| Crystal | Symmetry | Theory | B0 [GPa] |
|---|---|---|---|
| Pb₁₅Hf₁₆TcSe₄₈ | Cm | ML-r2SCAN meta-GGA | 32 |
| Ba2Ag4AuZn3 | P-4m2 | ML-r2SCAN meta-GGA | 54 |
| NbHfGeC | P63mc | ML-r2SCAN meta-GGA | 182 |
| Au2GeO3 | Cmcm | ML-r2SCAN meta-GGA | 51 |